Estimates for ideal, clean interfaces

## Fd-3m PrMg2(100) on Fm-3m YSe(100)
ML-predicted r2SCAN+rVV10 results
separation work: 1.12 J m⁻²

## P4/mmm CoPt(101) on Pm-3m HoTl(100)
ML-predicted r2SCAN+rVV10 results
separation work: 3.86 J m⁻²

## hexagonal NbN(10-11) on rhombohedral SnSb2Te4(0001)
ML-predicted r2SCAN+rVV10 results
remark: this method failed a lab check: work of separation
separation work: 1.79 J m⁻²

## P-6m2 MoC(10-10) on I-42m Cu2CdSnTe4(001)
ML-predicted r2SCAN+rVV10 results
remark: this method failed a lab check: work of separation
separation work: 1.26 J m⁻²

## cubic ScN(100) on cubic RbI(100)
ML-predicted r2SCAN+rVV10 results
separation work: 0.29 J m⁻²

## cubic RuAl(110) on tetragonal Ta5Si3(110)
ML-predicted r2SCAN+rVV10 results
separation work: 4.56 J m⁻²

## orthorhombic Bi2TeO6(010) on rhombohedral NaErS2(10-14)
ML-predicted r2SCAN+rVV10 results
separation work: 1.24 J m⁻²

## hexagonal Yb3Si5(10-11) on hexagonal CdS(11-20)
ML-predicted r2SCAN+rVV10 results
remark: this method failed a lab check: work of separation
separation work: 1.34 J m⁻²

## TaN(10-10) (P-62m) on tetragonal BiOBr(001)
ML-predicted r2SCAN+rVV10 results
remark: this method failed a lab check: work of separation
separation work: 0.87 J m⁻²

## C2/m Ni3Sn4(20-1) on I4/mmm Ca4P2O(101)
ML-predicted r2SCAN+rVV10 results
remark: this method failed a lab check: work of separation
separation work: 1.22 J m⁻²

## tetragonal Hf2Si(001) on hexagonal Zr(0001)
ML-predicted r2SCAN+rVV10 results
separation work: 3.99 J m⁻²

## fcc Al(100) on cubic Yb(100)
ML-predicted r2SCAN+rVV10 results
separation work: 1.97 J m⁻²

## fcc Au(100) on tetragonal BaSe3(101)
ML-predicted r2SCAN+rVV10 results
remark: this method failed a lab check: work of separation
separation work: 0.95 J m⁻²

## Pm-3m BaNbO3(100) on P4/nmm BaHCl(001)
ML-predicted r2SCAN+rVV10 results
remark: this method failed a lab check: work of separation
separation work: 0.43 J m⁻²

## C2/m Ni3Sn4(100) on I4/mcm Zr2Ni(101)
ML-predicted r2SCAN+rVV10 results
separation work: 3.77 J m⁻²

## P63mc MgTe(10-10) on Fm-3m KCl(100)
ML-predicted r2SCAN+rVV10 results
separation work: 0.32 J m⁻²

## R-3m RbYS2(0001) on Fm-3m MgO(100)
ML-predicted r2SCAN+rVV10 results
separation work: 0.15 J m⁻²

## FeB-type ZrGe(001) on rhombohedral Tl2O(0001)
ML-predicted r2SCAN+rVV10 results
remark: this method failed a lab check: work of separation
separation work: 0.82 J m⁻²

## K(110)/BaO-ended BaZrO3(001)
ML-predicted r2SCAN+rVV10 results
remark: this method failed a lab check: a work of adhesion's change between two substrates
ideal work of separation (W_sep): 0.31 J m⁻²

## Pm-3m HfIr3(111) on R-3m SrSn2As2(0001)
ML-predicted r2SCAN+rVV10 results
separation work: 2.07 J m⁻²

## Ru(0001)/W-ended WC(0001)
ML-predicted r2SCAN+rVV10 results
remark: this method has passed no lab check, and failed one on pairs that react
ideal work of separation (W_sep): 6.07 J m⁻²

## tetragonal CoPt(100) on tetragonal SnO2(110)
ML-predicted r2SCAN+rVV10 results
remark: this method failed a lab check: work of separation
separation work: 1.59 J m⁻²

## Pnma LaRhO3(110) on Cmc21 Mg2PN3(100)
ML-predicted r2SCAN+rVV10 results
separation work: 2.17 J m⁻²

## cubic TlBr(110) on cubic Lu2Ti2O7(110)
ML-predicted r2SCAN+rVV10 results
separation work: 0.51 J m⁻²

## bcc Ta(110) on delafossite PtCoO2(01-12)
ML-predicted r2SCAN+rVV10 results
separation work: 4.35 J m⁻²

## trigonal La2O2S(0001) on rhombohedral NaLuS2(0001)
ML-predicted r2SCAN+rVV10 results
separation work: 0.52 J m⁻²

## orthorhombic Hf3AlN(001) on cubic ScPt(110)
ML-predicted r2SCAN+rVV10 results
separation work: 2.85 J m⁻²

## cubic Ir(100) on tetragonal CuMnAs(001)
ML-predicted r2SCAN+rVV10 results
separation work: 5.36 J m⁻²

## tetragonal ZnSnP2(110) on orthorhombic La2TiO5(001)
ML-predicted r2SCAN+rVV10 results
separation work: 1.37 J m⁻²

## K(110)/CaMoO4(001)
ML-predicted r2SCAN+rVV10 results
remark: this method failed a lab check: a work of adhesion's change between two substrates
ideal work of separation (W_sep): 0.64 J m⁻²

## cubic YPt3(110) on cubic BaZrO3(100)
ML-predicted r2SCAN+rVV10 results
remark: this method failed a lab check: work of separation
separation work: 1.96 J m⁻²

## Ir(111) on MgO(001) (rock salt structure)
ML-predicted r2SCAN+rVV10 results
remark: this method failed a lab check: a work of adhesion's change between two substrates
ideal work of separation (W_sep): 1 J m⁻²